Rough figures, taken from calculations and perturbed at random

cubic In2O3, In-site Mg neighboring a missing O atom (Mg_In–v_O) | approximate HSE | association energy for (Mg_In–v_O)•• formed from Mg_In× + v_O•• (positive = bound) 0.41 eV
baddeleyite-type HfO2, Hf-site Si neighboring Hf-site W (Si_Hf–W_Hf) | approximate HSE | association energy for (Si_Hf–W_Hf)••• formed from Si_Hf• + W_Hf•• (positive = bound) 0.11 eV